Estimates, from a fitted model

Columns: ML-estimated indentation hardness [HV]; ML-estimated Young modulus [GPa]
Ga$_6$Se 266, 83